## Lu$_3$Au/a-HfO$_2$ gate stack
ML-r2SCAN meta-GGA results
remark: a learned potential made the glass
unrelaxed work of separation: 3.88 J/m²

## LiGaO$_2$ (100) covered by CuZn (110)
ML-r²SCAN+rVV10 with HSE06 band edges results
electron barrier: 1.79 eV

## Al1 In3 S2 Te2 (space group P$\bar{6}$2m)
ML-DD-r²SCANH with spin-orbit coupling results
predicted band gap: 1.33 eV

## Au1 Ni1 Y3 (space group C2/m), interstitial gold diffusion, path: the easiest
ML-r²SCAN on a learned potential's paths results
migration barrier: 0.65 eV

## Y3Si6N11 (space group P4bm)
ML-r²SCAN, quasi-harmonic to first order results
mean linear thermal expansion at 300 K by r2SCAN: 3.4 10⁻⁶/K

## amorphous Ga$_{0.41}$Y$_{0.33}$In$_{0.26}$O$_{1.5}$
ML-r²SCAN+rVV10 results
remark: a learned potential made the glass
formation energy: -2.56 eV/atom

## (100)-oriented Ag1 La1 Se3 Sr1 surface (space group P$\bar{1}$), from the bulk band edges
ML-r²SCAN+rVV10 results
ionization potential: 5.23 eV

## junction between KNb$_{0.5}$Ta$_{0.5}$O$_3$ and Ag$_{0.5}$K$_{0.5}$NbO$_3$ (substrate: KNbO$_3$(001))
an ML model of a dielectric-dependent hybrid+SOC results
remark: this method failed a lab check
hole barrier from the first layer into the second: -0.37 eV

## junction between Na$_{0.5}$K$_{0.5}$SbO$_3$ and K$_{0.5}$Na$_{0.5}$Ta$_{0.75}$Nb$_{0.25}$O$_3$ (substrate: KTaO$_3$(001))
an ML model of a dielectric-dependent hybrid+SOC results
remark: this method failed a lab check
electron barrier from the first layer into the second: 1.99 eV

## CdSe0.0625Te0.9375/CdTe on CdTe(001)
ML-HSE06+SOC results
remark: this method failed a lab check
electron barrier from the first layer into the second: 0.08 eV

## (211)-oriented Li2 S4 Ta1 Tl1 surface (space group I$\bar{4}$2m), from the bulk band edges
ML-HSE06 hybrid DFT results
ionization potential: 6.45 eV

## Lu2 Se4 Zn1 (space group Fd$\bar{3}$m)
ML-r2SCAN meta-GGA results
mean lattice thermal conductivity with one isotope of each element at 300 K by the Boltzmann equation in r2SCAN: 4.7 W/(m K)

## Ag1 Cu1 Hg1 S4 Si1 (space group I$\bar{4}$), chromium incorporated on the copper sublattice (Cr$_{\mathrm{Cu}}$)
ML-r²SCAN with HSE06 band edges results
remark: further charges may be stable
transition level above valence band (+1/0): 1.25 eV

## ZrSiS/1L-MoSe$_2$
ML-r²SCAN+rVV10 results
unrelaxed work of separation: 0.30 J/m²

## Cs3In4Ag3Te11S11 (space group Pm), (111) surface
an ML model of the study of adsorption in HSE06+D4 (starting from r²SCAN+rVV10's structures) results
adsorption energy of S by HSE06+D4: 0.03 eV

## Mg2Hf3O8 (space group P4332)
ML-evGW0 results
predicted band gap: 7.49 eV

## (130)-oriented Be1 Li1 Si1 Sr1 surface (space group Cmcm)
ML-r²SCAN+rVV10 results
surface energy: 0.80 J/m2

## Gd2 Ni1 O5 Sr1 (space group P2$_1$2$_1$2)
ML-r²SCAN+U+rVV10 results
bulk modulus: 136 GPa

## C$_9$H$_{13}$AgBr$_2$N$_4$S (space group P$\bar{1}$)
ML-r²SCAN+rVV10 results
hole mass: 7.0 m_e

## amorphous Ti53Nb29La18 oxide
ML-r²SCAN+rVV10 results
remark: a learned potential made the glass
formation energy: -3.28 eV/atom

## Ag16 Ca1 Cd7 S32 Si8 (space group Cm)
ML-r2SCAN meta-GGA results
hole mass: 2.03 m_e

## junction between Cd$_{0.8125}$Zn$_{0.1875}$Se and Al$_{0.1875}$In$_{0.8125}$As (substrate: InP(001))
ML-HSE06+SOC results
remark: this method failed a lab check
electron barrier from the first layer into the second: 0.06 eV

## Ca1 Mg1 Pt1 (space group P$\bar{6}$2m)
ML-r2SCAN meta-GGA results
predicted band gap: 0.00 eV

## Al2 Au5 Cd1 (space group Immm)
ML-r2SCAN meta-GGA results
remark: without LO-TO splitting
highest zone-center phonon: 291 cm-1